Within ML-DFT-HSE06, Ac3NdNb4O16 in P21/c is found to have an electronic permittivity of 4.2. Within ML-DFT-HSE06, LiGd(SeO4)2·H2O in P3221 is found to have an electronic permittivity of 2.7. triclinic K$_{3}$ZnBi$_{3}$Te$_{7}$ in P-1 was studied in ML-DFT-r2SCAN, where its electronic permittivity by r2SCAN equals 10. Within ML-HSE06, on the structure from r2SCAN, tetragonal SrAcAlTiO$_{6}$ in P4/nmm is found to have an electronic permittivity in HSE06 of 4.4. Within ML-DFT-HSE06, cubic TaRuSb in F-43m is found to have an electronic permittivity of 16. Within ML-DFT-r2SCAN, triclinic Li$_{4}$Ta$_{2}$O$_{7}$ in P-1 is found to have an electronic permittivity of 3.5. triclinic HgHfSe$_{3}$ in P-1 was studied in ML-DFT-r2SCAN, where its electronic permittivity by r2SCAN equals 9. rhombohedral CrSiSe$_{3}$ in R-3 was studied in ML-r2SCAN+rVV10 and PBEsol+U, where its electronic permittivity equals 10.